{"formula": "Hf3Te2 homobilayer", "xc": "ML-r²SCAN+rVV10", "remark": "this method failed a lab check", "W_sep [J/m^2]": 0.46}
{"formula": "SrHI homobilayer", "xc": "ML-r²SCAN+rVV10", "remark": "this method failed a lab check", "W_sep [J/m^2]": 0.25}
{"formula": "FeB2N2H10 homobilayer", "xc": "ML-r²SCAN+rVV10", "remark": "this method failed a lab check", "W_sep [J/m^2]": 0.31}
{"formula": "SrAl2Te4 homobilayer", "xc": "ML-r²SCAN+rVV10", "remark": "this method failed a lab check", "W_sep [J/m^2]": 0.25}